# Output of a DFT surrogate for real and hypothetical materials (not calculations)

monoclinic CaYF5 (calcium yttrium fluoride) in C2/c, No. 15, Y vacancy (V_Y), in the growth that favours it most / ML-r²SCAN with HSE06 band edges (remark: further charges may be stable) / ΔEf(q = 0) with the Fermi energy at the VBM 5.52 eV
RbNaZrSe2S in P-1 / ML-r²SCAN / vibrational Helmholtz energy A_vib at 200 K -5.8 meV atom⁻¹